Estimated by a model fitted to DFT

GaN in P63mc, Mn migration by the vacancy mechanism, wurtzite, on Ga's site, paired with a vacancy of Ga, charge +1 | ML-estimated r2SCAN | migration barrier: 2.73 eV
SnO in P4/nmm, S migration by the interstitial mechanism, tetragonal, charge -2 | surrogate r2SCAN | migration barrier: 0.74 eV
monoclinic Ga$_{2}$O$_{3}$, Ge–Co defect pair ($\mathrm{Ge_{Ga}}$–$\mathrm{Co_{i}}$) | ML-estimated HSE06 | binding energy E$_{b}$ (E$_{F}$ at the CBM, energy released on pairing): -0.2 eV
monoclinic HfO$_{2}$, vacancy–Cu defect pair ($\mathrm{v_{Hf}}$–$\mathrm{Cu_{i}}$) | estimated HSE06 | binding energy E$_{b}$ ($\mathrm{v_{Hf}}^{4-}$ + $\mathrm{Cu_{i}}^{2+}$ -> ($\mathrm{v_{Hf}}$-$\mathrm{Cu_{i}}$)$^{2-}$, energy released on pairing): 4.4 eV
α-Al2O3 in R-3c, Ti on Al's site next to interstitial Li | ML-predicted HSE06 | binding energy E$_{b}$ ($\mathrm{Ti_{Al}}^{-}$ + $\mathrm{Li_{i}}^{-}$ -> ($\mathrm{Ti_{Al}}$-$\mathrm{Li_{i}}$)$^{2-}$, energy released on pairing): 0.62 eV
alpha-quartz SiO$_{2}$ in P3$_{2}$21, As–Be defect pair (AsSi–BeSi) | ML-predicted HSE06 | binding energy E$_{b}$ (E$_{F}$ at the CBM, energy released on pairing): -1.36 eV
monoclinic HfZrO$_{4}$ in Pc, B–Cu defect pair (BZr–CuZr), an ordered alloy | surrogate HSE06 | binding energy E$_{b}$ (neutral pair from neutral constituents, energy released on pairing): 1.32 eV
anatase TiO2 in I41/amd, Ga on O's site next to Ge on Ti's site | estimated HSE06 (remark: shallow levels aren't counted) | transition level ε(3+/0) measured down from the CBM: 0.79 eV
C-type Y$_{2}$O$_{3}$, As–Fe defect pair ($\mathrm{As_{Y}}$–$\mathrm{Fe_{i}}$) | surrogate HSE06 (remark: shallow levels aren't counted) | transition level ε(3+/2+) measured down from the CBM: 3.53 eV
3C-SiC, diffusion of C-site O via C vacancies, neutral charge state | ML-estimated r2SCAN | migration barrier: 4.02 eV
C in Fd-3m, As migration by the interstitial mechanism, diamond-cubic, charge +3 | ML-r2SCAN | migration barrier: 3.95 eV
beta-Si$_{3}$N$_{4}$, C–Sr defect pair (CN–SrSi) | surrogate HSE06 | binding energy E$_{b}$ ($\mathrm{C_{N}}^{0}$ + $\mathrm{Sr_{Si}}^{0}$ -> ($\mathrm{C_{N}}$-$\mathrm{Sr_{Si}}$)$^{0}$, energy released on pairing): 1.59 eV
cubic BN, Sc–Se defect pair (ScB–SeN) | surrogate HSE06 (remark: shallow levels aren't counted) | transition level ε(+/-) measured from the VBM: 5.3 eV
rutile SnO$_{2}$ in P4$_{2}$/mnm, Al–Li defect pair (AlSn–LiSn) | ML-HSE06 (remark: shallow levels aren't counted) | transition level ε(0/-) measured from the VBM: 1.21 eV
diamond cubic Si in Fd-3m, C on Si's site next to interstitial vanadium (V, which isn't a vacancy) | ML-predicted HSE06 | binding energy E$_{b}$ (neutral pair from neutral constituents, energy released on pairing): 0.26 eV
cubic GaP, Ba–Cd defect pair (BaGa–CdGa) | ML-HSE06 (remark: shallow levels aren't counted) | transition level ε(-/2-) measured from the VBM: 0.94 eV
monoclinic InGaZnO$_{4}$ in P2/m, Fe–La defect pair (FeZn–LaIn), an ordered alloy | estimated HSE06 | binding energy E$_{b}$ (E$_{F}$ at midgap, energy released on pairing): 0.11 eV
zircon-type ZrSiO$_{4}$, Mg–Nb defect pair (MgZr–NbSi) | ML-HSE06 (remark: shallow levels aren't counted) | transition level ε(2+/+) measured from the VBM: 0.03 eV
monoclinic ZrO$_{2}$, Ba–I defect pair (BaZr–IO) | ML-HSE06 | binding energy E$_{b}$ (neutral pair from neutral constituents, energy released on pairing): 4.23 eV
bixbyite In2O3 in Ia-3, interstitial H next to interstitial K | surrogate HSE06 | binding energy E$_{b}$ ($\mathrm{H_{i}}^{+}$ + $\mathrm{K_{i}}^{+}$ -> ($\mathrm{H_{i}}$-$\mathrm{K_{i}}$)$^{2+}$, energy released on pairing): -0.19 eV
w-AlN, As–Be defect pair (AsN–BeAl) | surrogate HSE06 (remark: shallow levels aren't counted) | transition level ε(4+/3+) measured from the VBM: 0.25 eV
tetragonal SrTiO3 in I4/mcm, Ta on Ti's site next to interstitial N | ML-HSE06 | binding energy E$_{b}$ ($\mathrm{Ta_{Ti}}^{+}$ + $\mathrm{N_{i}}^{3+}$ -> ($\mathrm{Ta_{Ti}}$-$\mathrm{N_{i}}$)$^{4+}$, energy released on pairing): -0.04 eV
HfSiO4 in I41/amd, Re on Hf's site next to interstitial Ni | ML-predicted HSE06 (remark: shallow levels aren't counted) | transition level ε(+/0) measured down from the CBM: 3.33 eV
fluorite-type CaF$_{2}$, $\mathrm{Y_{i}}$ migration, 1+ charge state | ML-r2SCAN | migration barrier: 1.7 eV
rock salt MgO, N–Cu defect pair ($\mathrm{N_{O}}$–$\mathrm{Cu_{i}}$) | ML-predicted HSE06 (remark: shallow levels aren't counted) | transition level ε(+/0) measured down from the CBM: 3.36 eV
hexagonal La$_{2}$O$_{3}$, vacancy–Ni defect pair ($\mathrm{v_{La}}$–$\mathrm{Ni_{i}}$) | ML-HSE06 (remark: shallow levels aren't counted) | transition level ε(0/-) measured from the VBM: 1.56 eV
zinc blende AlAs, $\mathrm{Ca_{i}}$ migration, 2+ charge state | ML-predicted r2SCAN | migration barrier: 1.56 eV
orthorhombic Si$_{2}$N$_{2}$O in Cmc2$_{1}$, Co–H defect pair ($\mathrm{Co_{i}}$–$\mathrm{H_{i}}$) | ML-estimated HSE06 | binding energy E$_{b}$ ($\mathrm{Co_{i}}^{+}$ + $\mathrm{H_{i}}^{-}$ -> ($\mathrm{Co_{i}}$-$\mathrm{H_{i}}$)$^{0}$, energy released on pairing): 1.74 eV
bulk 2H-WS$_{2}$, $\mathrm{Re_{i}}$ migration, 1- charge state | estimated r2SCAN | migration barrier: 1.45 eV
2H-MoS$_{2}$, vacancy–Li defect pair ($\mathrm{v_{S}}$–$\mathrm{Li_{i}}$) | ML-estimated HSE06 (remark: shallow levels aren't counted) | transition level ε(+/0) measured from the VBM: 0.31 eV
α-quartz GeO$_{2}$, $\mathrm{S_{i}}$ migration, 2- charge state | estimated HSE06 | migration barrier: 0.43 eV
α-Ge, Fe–Zn defect pair (FeGe–ZnGe) | ML-estimated HSE06 | binding energy E$_{b}$ ($\mathrm{Fe_{Ge}}^{0}$ + $\mathrm{Zn_{Ge}}^{2-}$ + h⁺ -> ($\mathrm{Fe_{Ge}}$-$\mathrm{Zn_{Ge}}$)$^{-}$, energy released on pairing): 0.36 eV